formula, theory, remark, result
AlGaAs (Al content 6.25%)–InAlAs (In content 50%) heterointerface (substrate: In0.25Al0.75As(001)), ML-HSE06 with spin–orbit coupling, this method failed a lab check, CBM of In0.5Al0.5As relative to Al0.0625Ga0.9375As 0.18 eV
ZnCdS (Zn content 43.75%)–ZnSSe (Se content 12.5%) heterointerface (substrate: Zn0.1875Mg0.8125S(001)), ML-HSE06 with spin–orbit coupling, this method failed a lab check, CBM of ZnS0.875Se0.125 relative to Zn0.4375Cd0.5625S 0.65 eV
AlAsP (P content 43.75%)–AlAs heterointerface (substrate: AlSb(001)), ML-HSE06 with spin–orbit coupling, this method failed a lab check, CBM of AlAs relative to AlAs0.5625P0.4375 0.18 eV
Al0.9375Ga0.0625As0.0625Sb0.9375/InAs on GaSb(001), ML-HSE06 with spin–orbit coupling, this method failed a lab check, CBM of InAs relative to Al0.9375Ga0.0625As0.0625Sb0.9375 -1.40 eV
GaAs0.3125Sb0.6875/In0.3125Al0.6875As on In0.3125Ga0.6875Sb(001), ML-HSE06 with spin–orbit coupling, this method failed a lab check, CBM of In0.3125Al0.6875As relative to GaAs0.3125Sb0.6875 0.31 eV
In0.1875Al0.8125As0.3125Sb0.6875/In0.5Al0.5As0.5Sb0.5 on InAs0.3125P0.6875(110), ML-HSE06 with spin–orbit coupling, this method failed a lab check, CBM of In0.5Al0.5As0.5Sb0.5 relative to In0.1875Al0.8125As0.3125Sb0.6875 -0.18 eV
Zn0.625Cd0.375Se/CdSe on Zn0.625Cd0.375Se(001), ML-HSE06 with spin–orbit coupling, this method failed a lab check, CBM of CdSe relative to Zn0.625Cd0.375Se -0.44 eV
AlAs0.3125Sb0.6875/GaAs0.875P0.125 on GaP(001), ML-HSE06 with spin–orbit coupling, this method failed a lab check, CBM of GaAs0.875P0.125 relative to AlAs0.3125Sb0.6875 0.65 eV
InAs–AlPSb (Sb content 37.5%) heterointerface (substrate: Ge(110)), ML-HSE06 with spin–orbit coupling, this method failed a lab check, CBM of AlP0.625Sb0.375 relative to InAs 0.53 eV
Si/Ge0.9375Sn0.0625 on Si0.5Ge0.5(001), ML-HSE06 with spin–orbit coupling, this method failed a lab check, CBM of Ge0.9375Sn0.0625 relative to Si 0.62 eV
In0.75Al0.25As0.3125P0.125Sb0.5625–Hg0.3125Mg0.6875Se0.25Te0.75 heterointerface (substrate: CdTe(001)), ML-HSE06 with spin–orbit coupling, this method failed a lab check, CBM of Hg0.3125Mg0.6875Se0.25Te0.75 relative to In0.75Al0.25As0.3125P0.125Sb0.5625 0.44 eV
In0.0625Ga0.9375N/In0.25Al0.75As on In0.3125Al0.25Ga0.4375N(10−10), ML-HSE06 with spin–orbit coupling, this method failed a lab check, CBM of In0.25Al0.75As relative to In0.0625Ga0.9375N 0.39 eV
InP–In0.125Ga0.875As0.6875Sb0.3125 heterointerface (substrate: InP(001)), ML-HSE06 with spin–orbit coupling, this method failed a lab check, CBM of In0.125Ga0.875As0.6875Sb0.3125 relative to InP -0.06 eV
InGaAs (In content 50%)–AlGaSb (Al content 75%) heterointerface (substrate: GaSb(001)), ML-HSE06 with spin–orbit coupling, this method failed a lab check, CBM of Al0.75Ga0.25Sb relative to In0.5Ga0.5As 1.31 eV
Zn0.9375Mg0.0625Te0.5Se0.5–Hg0.25Mg0.75S0.625Te0.375 heterointerface (substrate: MgSe0.8125Te0.1875(001)), ML-HSE06 with spin–orbit coupling, this method failed a lab check, CBM of Hg0.25Mg0.75S0.625Te0.375 relative to Zn0.9375Mg0.0625Te0.5Se0.5 -0.46 eV
AlGaP (Al content 81.25%)–InAlAs (In content 6.25%) heterointerface (substrate: GaP(001)), ML-HSE06 with spin–orbit coupling, this method failed a lab check, CBM of In0.0625Al0.9375As relative to Al0.8125Ga0.1875P 0.00 eV
CdTe–Hg0.375Cd0.625S0.25Te0.75 heterointerface (substrate: Zn0.0625Cd0.9375Te(110)), ML-HSE06 with spin–orbit coupling, this method failed a lab check, CBM of Hg0.375Cd0.625S0.25Te0.75 relative to CdTe -0.80 eV
In0.9375Al0.0625As0.5P0.5–GaAsSb (Sb content 43.75%) heterointerface (substrate: Si0.25Ge0.75(001)), ML-HSE06 with spin–orbit coupling, this method failed a lab check, CBM of GaAs0.5625Sb0.4375 relative to In0.9375Al0.0625As0.5P0.5 0.42 eV
AlP–SiGe (Ge content 78.125%) heterointerface (substrate: Ge(001)), ML-HSE06 with spin–orbit coupling, this method failed a lab check, CBM of Si0.21875Ge0.78125 relative to AlP 0.44 eV
In0.5Ga0.5As0.5Sb0.5–InGaP (In content 75%) heterointerface (substrate: InP(001)), ML-HSE06 with spin–orbit coupling, this method failed a lab check, CBM of In0.75Ga0.25P relative to In0.5Ga0.5As0.5Sb0.5 0.06 eV
AlSb–GaAsP (P content 31.25%) heterointerface (substrate: Ge(110)), ML-HSE06 with spin–orbit coupling, this method failed a lab check, CBM of GaAs0.6875P0.3125 relative to AlSb 0.34 eV
Si0.34375Ge0.65625/CdTe0.5Se0.5 on Si0.1875Ge0.8125(001), ML-HSE06 with spin–orbit coupling, this method failed a lab check, CBM of CdTe0.5Se0.5 relative to Si0.34375Ge0.65625 -0.26 eV
GaAs0.625P0.375/Ge on GaAs(001), ML-HSE06 with spin–orbit coupling, this method failed a lab check, CBM of Ge relative to GaAs0.625P0.375 -0.20 eV
AlGaAs (Al content 81.25%)–AlAsP (P content 25%) heterointerface (substrate: GaAs(001)), ML-HSE06 with spin–orbit coupling, this method failed a lab check, CBM of AlAs0.75P0.25 relative to Al0.8125Ga0.1875As -0.23 eV